Learned estimates of DFT results for real and hypothetical materials (not calculations)

formula & symmetry & method & result \\
\hline
(110) orthorhombic TcO$_2$ surface & Pnnm, orthorhombic & ML-r2SCAN & surface formation energy 1.52 J/m^2 \\
triclinic ZnCN$_2$ & P1, triclinic & ML-evGW0 & predicted E$_{gap}$ 5.64 eV \\